ML estimates.

| formula | method | electron barrier [eV] |
|---|---|---|
| Ni(001) on a diamond-type C(001) substrate | ML-r2SCAN+rVV10 with HSE06 band edges | 4.4 |
| Na(110) on a ScPO4(100) substrate | ML-r2SCAN+rVV10 with HSE06 band edges | 1.1 |
| Zn(0001) on a corundum-type Al2O3(11−20) substrate | ML-r2SCAN+rVV10 with HSE06 band edges | 2.6 |
| Ir(111) on a Si2N2O(010) substrate | ML-r2SCAN+rVV10 with HSE06 band edges | 4.5 |
| Pt(111) on an YAlO3(010) substrate | ML-r2SCAN+rVV10 with HSE06 band edges | 4.6 |
| Mo(110) on C(001) (diamond structure) | ML-r2SCAN+rVV10 with HSE06 band edges | 4.3 |
| Rh(001) on a LiAlO2(100) substrate | ML-r2SCAN+rVV10 with HSE06 band edges | 2.7 |
| Pt3Sn(111) on a La2SiO5(100) substrate | ML-r2SCAN+rVV10 with HSE06 band edges | 3.4 |
| Cr(110) on SnO(001) (litharge structure) | ML-r2SCAN+rVV10 with HSE06 band edges | -0.2 |
| TiN(001) on a ThO2(110) substrate | ML-r2SCAN+rVV10 with HSE06 band edges | 2.1 |
| Tl(0001) on a MgF2(101) substrate | ML-r2SCAN+rVV10 with HSE06 band edges | 2.3 |
| Ag(001) on a NaTaO3(001) substrate | ML-r2SCAN+rVV10 with HSE06 band edges | 0.2 |
| Ag(111) on a V2O5(001) substrate | ML-r2SCAN+rVV10 with HSE06 band edges | 0.5 |
| Al(001) on a MgF2(101) substrate | ML-r2SCAN+rVV10 with HSE06 band edges | 2.7 |
| Ta(110) on a Si2N2O(010) substrate | ML-r2SCAN+rVV10 with HSE06 band edges | 3.7 |
| Pt3Sn(111) on Sr2TiO4(001) (K2NiF4 structure) | ML-r2SCAN+rVV10 with HSE06 band edges | 1.1 |